Q: What does ML-r2SCANh give for Ga2S3 (space group Cc)?
A: The ε_inf is 5.26.